SrHf0.75Ge0.25O3/LaAl0.5Y0.5O3 on LSAT(001) by an ML model of a dielectric-dependent hybrid + SOC (remark: this method failed a lab check) -> ΔE_c (LaAl₀.₅Y₀.₅O₃ relative to SrHf₀.₇₅Ge₀.₂₅O₃) 0.5 eV